crystal  space group  case  method  remark  result
monoclinic IrInRh<sub>2</sub>O<sub>6</sub>  P2<sub>1</sub>/c, no. 14  -  ML-PBEsol+U  -  static dielectric constant 17
monoclinic Nb<sub>7</sub>Ge  C2/m, no. 12  -  ML-r²SCAN  -  resistivity ρ at 300 K 79 uOhm cm
hexagonal SnCoNd  P-62m, no. 189  -  ML-r²SCAN  -  Drude plasma frequency 1.6 eV
monoclinic SrLi<sub>3</sub>P<sub>2</sub>  C2/m, no. 12  -  ML-HSE06  -  estimated E<sub>gap</sub> 1.1 eV
glassy Ga<sub>15</sub>Ge<sub>85</sub> (at.%)  -  -  ML-r2SCAN with HSE06's shift  a learned potential made the glass; this method failed a lab check  estimated Tauc bandgap E<sub>g</sub> 0.5 eV
tetragonal In<sub>2</sub>AgY<sub>3</sub>Te<sub>8</sub>  I-42d, no. 122  -  ML-r²SCAN  -  rigidity modulus 14 GPa
In<sub>0.3125</sub>Ga<sub>0.6875</sub>As<sub>0.75</sub>Sb<sub>0.25</sub>–Hg<sub>0.5</sub>Mg<sub>0.5</sub>S<sub>0.5625</sub>Se<sub>0.4375</sub> heterointerface, pseudomorphic on In<sub>0.0625</sub>Al<sub>0.9375</sub>Sb(001)  -  -  ML-HSE06 + SOC  this method failed a lab check  conduction band offset E<sub>c</sub>(Hg<sub>0.5</sub>Mg<sub>0.5</sub>S<sub>0.5625</sub>Se<sub>0.4375</sub>) − E<sub>c</sub>(In<sub>0.3125</sub>Ga<sub>0.6875</sub>As<sub>0.75</sub>Sb<sub>0.25</sub>) 0.2 eV
hexagonal hafnium disulphide (HfS<sub>2</sub>)  P6<sub>3</sub>/mmc, no. 194  Si on the Hf site (Si<sub>Hf</sub>), at the allowed chemical potentials that minimize its formation energy  ML-r2SCAN+rVV10 with HSE06 band edges  further charges may be stable  formation energy with the Fermi level at midgap 1.0 eV
LaAlO3  Pnma  -  ML-r2SCAN, quasi-harmonic to first order  -  direction-averaged linear expansion coefficient α<sub>L</sub>(300 K) computed with the r2SCAN functional 8 ppm/K
Pd with Re in solid solution (900 K)  -  -  ML-r²SCAN  -  segregation free energy at grain boundaries (ΔF<sub>seg</sub>) -0.2 eV
trigonal OsRuP<sub>8</sub>  P-31c, no. 163  (0001) facet  ML-r²SCAN  -  IP 5.1 eV
Gd<sub>2</sub>BiO<sub>2</sub>(001)/NdAlO<sub>3</sub>(01-12) interface, fit 2  -  -  ML-r2SCAN+rVV10 with HSE06 band edges  this method failed a lab check; 4f levels left out  n-type Schottky barrier height 2.2 eV
AuIn<sub>2</sub>/CdSe(000-1) stack  -  -  ML-r²SCAN  -  specific interfacial energy 0.4 J/m²
W<sub>5</sub>Si<sub>3</sub>/6H-SiC(000-1) stack  -  -  ML-r2SCAN with HSE06 band edges  this method failed a lab check  n-type Schottky barrier height 1.2 eV
a-HfSiO<sub>4</sub>/Nb<sub>3</sub>Sn interface  -  -  ML-r²SCAN  a learned potential made the glass  rigid work of separation 0.8 J/m²
In<sub>0.5</sub>Ga<sub>0.5</sub>As<sub>0.9375</sub>P<sub>0.0625</sub>–GaP heterointerface, pseudomorphic on InP(001)  -  -  ML-HSE06 + SOC  this method failed a lab check  valence band offset E<sub>v</sub>(In<sub>0.5</sub>Ga<sub>0.5</sub>As<sub>0.9375</sub>P<sub>0.0625</sub>) − E<sub>v</sub>(GaP) 0.0 eV